Values estimated by a neural network for known or invented materials (not simulated directly).

ML-HSE06 run on monoclinic NaLiSnO₃ in C2/m, neutral missing O atom (V_O), O-rich finished: defect formation energy = 4.46 eV
ML-r²SCAN+rVV10 run on amorphous As₀.₂₅Sb₀.₁₃Te₀.₅₅Se₀.₀₇ (remark: a learned potential made the glass) finished: ΔE_f = 0.07 eV/atom
ML-r2SCAN run on amorphous SiO₂/HfO₂ gate stack with 3.6×10¹⁴ cations/cm² in its 50% In–50% Pa oxide dipole layer (remark: a learned potential made the glass; this method failed a lab check; the HfO2 is largely crystalline) finished: shift in threshold voltage = -0.138 V
ML-HSE06 run on SrIn16Se7S16 in C2 finished: estimated electronic band gap = 1.92 eV
ML-r²SCAN+U run on monoclinic SrScMnRhO₆ in Pc finished: modulus of rigidity = 84 GPa
ML-r²SCAN with HSE06's shift run on amorphous B48Si28Al24 oxide (remark: a learned potential made the glass; this method failed a lab check) finished: estimated band gap energy by the Tauc method = 7.28 eV
ML-PBEsol run on cubic CuIn(221) surface in Pm-3m finished: surface formation energy = 0.65 J/m²
ML-r²SCAN+rVV10 run on I4/mcm Ta2B(001) on Fd-3m Ge(100) (remark: this method failed a lab check) finished: ideal work of separation = 3.43 J/m²
ML-r2SCAN run on Ti₃Cu₄ on top of 4H-SiC (0001) finished: interfacial energy σ = 1.10 J/m²
ML-r2SCAN run on Hf2MnB6Os6 in Pmma finished: bulk elastic modulus = 307 GPa
ML-r²SCAN+rVV10 with HSE06 band edges run on InSe (0001) (P-6m2)/MgRh₂O₄ (110) (Fd-3m) heterostructure finished: barrier height for holes going from the film to the substrate = 0.30 eV
ML-r2SCAN run on monoclinic AuPtSi(010) surface in P2₁/c finished: workfunction = 5.04 eV
ML-r²SCAN with HSE06 band edges run on monoclinic GaAl₂N₃ in Cc, Be atom occupying a Ga lattice site (Be_Ga), in the growth that favours it most (remark: further charges may be stable) finished: defect formation energy at mid-gap = 1.18 eV
ML-r²SCAN+U run on monoclinic Mg₂MnGeO₆ in P2₁, at 300 K finished: κ_L (isotopically pure) = 12.1 W m-1 K-1
ML-HSE06 run on monoclinic InNb₅S₈ in C2/m finished: estimated electronic band gap = 0.00 eV
ML-r2SCAN run on LiBeVO4 in I-4, (100) surface, from the bulk band edges finished: valence band maximum below the vacuum level = 8.87 eV